{"compound": "tetragonal CaMgSn₂", "space_group": "I4/mmm", "method": "ML-DFT-PBEsol", "room-temperature resistivity [uOhm cm]": 31.9}